Rough figures, taken from calculations and perturbed at random

[approximate HSE06] monoclinic HfO2, S-on-O substitution adjacent to Ta on the Hf sublattice (remark: a level of S_O–Ta_Hf may be missing): binding energy (positive if they attract) (S_O(0) + Ta_Hf(+1) → S_O–Ta_Hf(+1)) = -0.1 eV
[approximate HSE06] 3C-SiC (F-43m), vacancy on the C sublattice and the P-on-Si substitution on neighbouring sites: ε(+1/0) referenced to the valence band edge = 2.26 eV
[approximate HSE06] HfZrO4 (Pc), Sr occupying one Hf site directly beside the O monovacancy, an ordered alloy (remark: the host may rearrange around Sr_Hf–v_O(+2); the host may rearrange around Sr_Hf(+2)): Fermi-level-dependent binding energy at the host's own trapped hole's level = 0.53 eV
[approximate HSE06] β-Ga2O3, nearest-neighbor pair of a vacant Ga site and Be replacing a Ga atom (remark: Be_Ga–v_Ga(+1) can rearrange into a lower defect; a lower state of Be_Ga–v_Ga(+1) may be missing; Be_Ga–v_Ga can rearrange into a lower defect; v_Ga(+1) can rearrange into a lower defect; the host may rearrange around v_Ga(+1); v_Ga can rearrange into a lower defect): binding energy of the complex formed via Be_Ga(0) + v_Ga(+1) → Be_Ga–v_Ga(+1) = 0.21 eV
[approximate HSE06] wurtzite GaN, Mg atom occupying a Ga site paired with a Ga vacancy (remark: Mg_Ga–v_Ga can rearrange into a lower defect): binding energy (attraction positive) for Mg_Ga(-1) + v_Ga(0) → Mg_Ga–v_Ga(-1) = 0.2 eV
[approximate HSE06] h-BN (P63/mmc), Si replacing a B atom paired with Si on the B site: binding energy in the neutral charge state = 1.38 eV
[approximate HSE06] 2H-WS2 (P63/mmc), complex of Cl on the S site and Cl on the S site: binding energy of the neutral pair = 0.07 eV
[approximate r2SCAN] Au, Cu_Au + V_Au complex, fcc: rate-limiting migration barrier (in all three dimensions) = 0.54 eV
[approximate r2SCAN] InP (F-43m), N_P + V_P complex, q = +1, zinc-blende: kinetic barrier to long-range diffusion (in all three dimensions) = 2.45 eV
[approximate HSE06] wurtzite AlN, complex of oxygen at a nitrogen site and oxygen replacing a nitrogen atom: location of ε(+2/0) above the valence band edge = 4.28 eV
[approximate r2SCAN] In0.5Ga0.5As, with In and Ga in alternate (001) planes (the real alloy is mostly random), +2 state of interstitial Zr: activation energy for migration (within the (0 0 1) plane) = 0.94 eV
[approximate HSE06] 2H-MoS2, W_Mo-V_S complex: complex binding energy with E_F at the conduction band's bottom = -0.19 eV
[approximate HSE06] silicon, Si monovacancy and substitutional Ga on the Si site on neighbouring sites: binding energy (positive if they attract) (between neutral defects) = 1.39 eV
[approximate r2SCAN] fcc Pt, Co_Pt bound to a nearest-neighbour Pt vacancy (remark: In r2SCAN the guest polarises the host, so that the supercell has 24 Bohr magnetons at the lowest form, and 20 at the saddle; The program warned of saddle_point at the lowest form or on the highest hop, so an electronic state may not be the lowest): energy barrier for diffusion (excluding formation) (in all three dimensions) = 1.41 eV
[approximate HSE06] SiGe, ordered as zinc blende (the real alloy is random), C substituting for Si next to an O_i interstitial (remark: C_Si–O_i(0) can rearrange into a lower defect; C_Si(0) can rearrange into a lower defect): binding energy (Fermi level at mid-gap) = 0.24 eV
[approximate HSE06] wurtzite ZnO, vacant Zn site and Ag occupying one Zn site on neighbouring sites: binding energy (positive if they attract) (Fermi level at the valence band's top) = 0.25 eV
[approximate HSE06] crystalline InGaZnO4, with Ga and Zn ordered in rows, Li on Zn's site next to Sn on In's site: binding energy (positive if they attract) (Li_Zn(-1) + Sn_In(+1) → Li_Zn–Sn_In(0)) = 0.65 eV
[approximate HSE06] α-quartz SiO2, substitutional Ga on the Si site directly beside the Hf_Si substitutional defect (remark: Ga_Si–Hf_Si(0) has rearranged away from the named sites; Ga_Si–Hf_Si(-1) is lower with its parts further apart): transition level below conduction band (0/-1) = 6.42 eV
[approximate HSE06] La2O3 (P-3m1), Ar(i) in charge state 0, hexagonal: hopping barrier for long-range diffusion (within the (0 0 1) plane) = 0.93 eV
[approximate HSE06] θ-Al2O3, Hf on the Al site next to a Mg_Al substitution: (0/-1) level measured from the valence band maximum = 5.92 eV
[approximate HSE06] monoclinic ZrO2, Sr atom occupying a Zr site paired with an extra, interstitial H atom (remark: the host may rearrange around Sr_Zr–H_i(+2); a lower state of Sr_Zr–H_i(+2) may be missing; the host may rearrange around Sr_Zr–H_i(+1)): (+2/+1) level measured from the valence band maximum = 0.01 eV
[approximate HSE06] LaAlO3, K interstitial [+1], rhombohedral: diffusion barrier (in all three dimensions) = 0.93 eV
[approximate r2SCAN] TiC (Fm-3m), mobile interstitial He, rock-salt: migration enthalpy (in all three dimensions) = 0.65 eV
[approximate HSE06] zinc-blende GaP, missing Ga atom beside substitutional Zn on the Ga sublattice (remark: Zn_Ga–v_Ga can rearrange into a lower defect; v_Ga can rearrange into a lower defect): binding energy (positive if they attract) (Zn_Ga(-1) + v_Ga(-2) → Zn_Ga–v_Ga(-3)) = -0.42 eV
[approximate r2SCAN] ZnSe (F-43m), argon migration by the interstitial mechanism, zinc-blende, charge 0: activation energy for migration (in all three dimensions) = 0.73 eV
[approximate r2SCAN] Ge, interstitial Na atom in charge state +1, diamond-cubic: energy barrier for diffusion (excluding formation) (in all three dimensions) = 1.09 eV
[approximate r2SCAN] Ag, Mn(Ag) diffusing via V(Ag), fcc: migration barrier (in all three dimensions) = 0.9 eV